Estimated by a model fitted to DFT

With ML-estimated HSE06, we obtain for a complex of Ni substituting for Ti and a vacant Ti site in anatase TiO2 (space group I41/amd) a binding energy (positive if they attract) (Fermi level at the host's own trapped hole's level) of 0.97 eV.
With ML-predicted HSE06, we obtain for the Cu interstitial adjacent to Ti on the W sublattice in 2H-WS2 (space group P63/mmc) a binding energy evaluated at the valence band's top of 0.65 eV.